| Formula | Space group | Theory | Electron effective mass m* [m_e] |
|---|---|---|---|
| Ba6Bi3P | P21/c, no. 14 | ML-r²SCAN+rVV10 | 0.19 |
| NaYbSiO4 | Pnma, no. 62 | ML-r2SCAN | 36 |